Estimates for ideal, clean interfaces

{"formula": "AuSn4(001)/MgPd(110)", "xc": "ML-predicted r²SCAN+rVV10", "work of separation (WoS) [J/m²]": 1.71}
{"formula": "Al3Sc(111) on B-ended MgB2(10−14) (aluminium diboride structure)", "xc": "ML-predicted r²SCAN+rVV10", "remark": "this method has passed no lab check, and failed one on pairs that react", "interfacial cleavage energy [J/m²]": 1.94}
{"formula": "MoC(11-20)/cubic SrZrO3(100)", "xc": "ML-predicted r²SCAN+rVV10", "remark": "this method failed a lab check: work of separation", "work of separation (WoS) [J/m²]": 1.77}
{"formula": "Cmc21 WP2(021) on Fm-3m Mg2Si(111)", "xc": "ML-predicted r²SCAN+rVV10", "remark": "this method failed a lab check: work of separation", "work of separation (WoS) [J/m²]": 1.19}
{"formula": "Cd(0001) bonded to InTaO4(−111)", "xc": "ML-predicted r²SCAN+rVV10", "remark": "this method failed a lab check: a work of adhesion's change between two substrates", "interfacial cleavage energy [J/m²]": 0.59}
{"formula": "Im-3m Nb(100) on P21/m TaS3(10-2)", "xc": "ML-predicted r²SCAN+rVV10", "work of separation (WoS) [J/m²]": 3.42}
{"formula": "P4mm BaTiO3(110) on Pbam PbZrO3(001)", "xc": "ML-predicted r²SCAN+rVV10", "work of separation (WoS) [J/m²]": 1.27}
{"formula": "SnO2(101)/Sr2Sn(100)", "xc": "ML-predicted r²SCAN+rVV10", "work of separation (WoS) [J/m²]": 2.06}
{"formula": "In(110)/Ta(100)", "xc": "ML-predicted r²SCAN+rVV10", "work of separation (WoS) [J/m²]": 3.03}
{"formula": "AgCu2PS4(110)/SrCO3(001)", "xc": "ML-predicted r²SCAN+rVV10", "work of separation (WoS) [J/m²]": 0.43}
{"formula": "Im-3m K(100) on P4/nmm BiOBr(001)", "xc": "ML-predicted r²SCAN+rVV10", "remark": "this method failed a lab check: work of separation", "work of separation (WoS) [J/m²]": 0.62}
{"formula": "Co2MnSi(110)/CaCd2Sb2(0001)", "xc": "ML-predicted r²SCAN+rVV10", "remark": "this method failed a lab check: work of separation", "work of separation (WoS) [J/m²]": 1.69}
{"formula": "cubic GeTe(100)/KNbO3(100)", "xc": "ML-predicted r²SCAN+rVV10", "work of separation (WoS) [J/m²]": 0.28}
{"formula": "AuSn(0001)/Ti3Se4(10-10)", "xc": "ML-predicted r²SCAN+rVV10", "work of separation (WoS) [J/m²]": 1.29}
{"formula": "Li3Sb(100)/AlF3(10-11)", "xc": "ML-predicted r²SCAN+rVV10", "work of separation (WoS) [J/m²]": 1.01}
{"formula": "NiMnSb(111)/Na3As(0001)", "xc": "ML-predicted r²SCAN+rVV10", "remark": "this method failed a lab check: work of separation", "work of separation (WoS) [J/m²]": 1.07}
{"formula": "LiGa(100)/WB(112)", "xc": "ML-predicted r²SCAN+rVV10", "work of separation (WoS) [J/m²]": 2.72}
{"formula": "Pb(111) bonded to Sr-terminated SrHfO3(101)", "xc": "ML-predicted r²SCAN+rVV10", "remark": "this method failed a lab check: a work of adhesion's change between two substrates", "interfacial cleavage energy [J/m²]": 0.54}
{"formula": "RbTbSe2(10-14)/BaTiF6(11-20)", "xc": "ML-predicted r²SCAN+rVV10", "work of separation (WoS) [J/m²]": 0.38}
{"formula": "Zr2InN(0001)/Cu2ZnGeSe4(101)", "xc": "ML-predicted r²SCAN+rVV10", "remark": "this method failed a lab check: work of separation", "work of separation (WoS) [J/m²]": 3.34}
{"formula": "ZrAl3(101)/YZn(100)", "xc": "ML-predicted r²SCAN+rVV10", "work of separation (WoS) [J/m²]": 2.8}
{"formula": "Pm-3m TiRe(110) on Pm-3m NbRh3(100)", "xc": "ML-predicted r²SCAN+rVV10", "work of separation (WoS) [J/m²]": 5.25}
{"formula": "TaNi3(010)/RbTbSe2(0001)", "xc": "ML-predicted r²SCAN+rVV10", "remark": "this method failed a lab check: work of separation", "work of separation (WoS) [J/m²]": 0.61}
{"formula": "K(110) bonded to C49-type TiSi2(010)", "xc": "ML-predicted r²SCAN+rVV10", "remark": "this method has passed no lab check, and failed one on pairs that react", "interfacial cleavage energy [J/m²]": 0.97}
{"formula": "PtAl(111)/CaIr2P2(0001)", "xc": "ML-predicted r²SCAN+rVV10", "remark": "this method failed a lab check: work of separation", "work of separation (WoS) [J/m²]": 2.89}
{"formula": "LiRhO2(10-14)/RbMnF3(100)", "xc": "ML-predicted r²SCAN+rVV10", "work of separation (WoS) [J/m²]": 1.75}
{"formula": "CuAu(101) on LiYF4(112) (scheelite structure)", "xc": "ML-predicted r²SCAN+rVV10", "remark": "this method failed a lab check: a work of adhesion's change between two substrates", "interfacial cleavage energy [J/m²]": 0.44}
{"formula": "Ar(100)/Na3OCl(110)", "xc": "ML-predicted r²SCAN+rVV10", "work of separation (WoS) [J/m²]": 0.15}
{"formula": "Fm-3m TbN(100) on P4/nmm WO3(001)", "xc": "ML-predicted r²SCAN+rVV10", "work of separation (WoS) [J/m²]": 1}
{"formula": "Pm-3m TbMg(111) on Fm-3m K2S(111)", "xc": "ML-predicted r²SCAN+rVV10", "remark": "this method failed a lab check: work of separation", "work of separation (WoS) [J/m²]": 0.86}
{"formula": "Fm-3m LaBi(100) on Pn-3m Ag2O(110)", "xc": "ML-predicted r²SCAN+rVV10", "remark": "this method failed a lab check: work of separation", "work of separation (WoS) [J/m²]": 1.77}
{"formula": "WTe2(001)/TaP(101)", "xc": "ML-predicted r²SCAN+rVV10", "work of separation (WoS) [J/m²]": 0.68}